## rhombohedral Mg2TaRe3 (space group R-3m)
ML-DFT (r2SCAN) results
G-modulus: 77 GPa

## monoclinic Sr6Sn2N (space group P2_1/c)
ML-DFT (r2SCAN) results
formation energy: -0.73 eV atom⁻¹

## P4_2/mnm MgH2 (100)/F-43m ScPdSb (110) heterostructure
ML-r²SCAN+rVV10 with HSE06 band edges results
valence band offset ΔE_v (positive if lower in ScPdSb): -3.44 eV

## tetragonal Zn3BeS4 (space group I-42m), Ni-for-Zn substitution (Ni_Zn)
ML-r²SCAN with HSE06 band edges results
remark: further charges may be stable
(0/−) charge transition level above the VBM: 2.33 eV

## orthorhombic K2BaNpO5 (space group Immm)
ML-r²SCANh results
optical permittivity ε_opt: 3.39

## Hf10Sc3Tc12Bi8 (space group R3m)
ML-DFT (r2SCAN) results
formation energy: -0.38 eV atom⁻¹

## amorphous Hf0.8Y0.2O1.16P0.5–GaN interface
ML-r²SCAN with hybrid band edges results
remark: a learned potential made the glass; this method failed a lab check
conduction band offset (barrier for electrons): 1.04 eV

## orthorhombic Dy2PdGe6 (space group Cmce)
ML-DFT (r2SCAN) results
intraband plasma frequency: 3.17 eV

## Nb3Ir deposited on ZnO (0001)
ML-r²SCAN with HSE06 band edges results
remark: this method failed a lab check
Schottky barrier to the conduction band: -0.66 eV

## monoclinic Li4P2Se6 (space group C2/m), P-on-Se antisite (P_Se)
ML-hybrid DFT (HSE06) results
remark: further charges may be stable
(+/0) charge transition level above the VBM: 0.75 eV

## monoclinic Y10Mg7Sc6Cu9Ni5 (space group C2)
ML-DFT (r2SCAN) results
remark: without LO-TO splitting
top zone-centre optical mode: 267 cm⁻¹

## orthorhombic V18ZnGa2Sn2Au (space group Pmm2)
ML-DFT (r2SCAN) results
predicted VBM–CBM gap: 0.00 eV

## amorphous Ga44Sn44Zn12 oxide
ML-r²SCAN+rVV10 results
remark: a learned potential made the glass
E-modulus: 125 GPa

## junction between InAs and AlGaSb (Al fraction 0.875) on a (001) CdS0.3125Te0.6875 substrate
ML-HSE06 + SOC results
remark: this method failed a lab check
valence band offset ΔE_v (positive if lower in Al0.875Ga0.125Sb): -0.14 eV

## tetragonal CoNi4Zn2Ga8 (space group I4/mmm)
ML-DFT-PBEsol results
formation energy: -0.28 eV atom⁻¹

## tetragonal SrTe4O9 (space group I-4)
ML-r²SCAN, averaged at 300 K, over all directions results
avg. m_h*: 4.8 m_0